Approximate values from a learned model for materials that may not exist.

At the ML-r2SCAN+rVV10 level, 1L SnS2/Rh(100) shows a work of separation without relaxation of 5.8 J m-2. At the ML-r2SCAN+rVV10 level, 1L SnO/RhTe2 shows a work of separation without relaxation of 0.3 J m-2. At the ML-r2SCAN+rVV10 level, 1L MoTe2/Zn(10-10) shows a work of separation without relaxation of 0.4 J m-2. According to ML-r2SCAN+rVV10, 1L BiOI/1T-TaS2 has a work of separation without relaxation of 0.2 J m-2. According to ML-r2SCAN+rVV10, monolayer α-In2Se3 (tetrahedral In down) on Mg(10-10) has a work of separation without relaxation of 1.1 J m-2. According to ML-r2SCAN+rVV10, 1L SnS/Ti(10-11) has a work of separation without relaxation of 4.9 J m-2. At the ML-r2SCAN+rVV10 level, 1L SnSe2/Sn(100) shows a work of separation without relaxation of 0.7 J m-2. At the ML-r2SCAN+rVV10 level, 1L WS2/Bi(01-12) shows a work of separation without relaxation of 0.3 J m-2. At the ML-r2SCAN+rVV10 level, 1L antimonene/TiC(100) shows a work of separation without relaxation of 0.6 J m-2. At the ML-r2SCAN+rVV10 level, monolayer BiOBr on Ti(0001) shows a work of separation without relaxation of 2.5 J m-2. At the ML-r2SCAN+rVV10 level, 1L Bi2Se3/Rh(111) shows a work of separation without relaxation of 1.7 J m-2. According to ML-r2SCAN+rVV10, monolayer WSi2N4 on TiS2 has a work of separation without relaxation of 0.3 J m-2. According to ML-r2SCAN+rVV10, 1L WS2/Ir(111) has a work of separation without relaxation of 1.2 J m-2. At the ML-r2SCAN+rVV10 level, 1L GaS/AuIn2(111) shows a work of separation without relaxation of 0.3 J m-2. According to ML-r2SCAN+rVV10, 1L PtSe2/WSi2(110) has a work of separation without relaxation of 1.2 J m-2. According to ML-r2SCAN+rVV10, 1L InSe/Tl(10-10) has a work of separation without relaxation of 0.4 J m-2.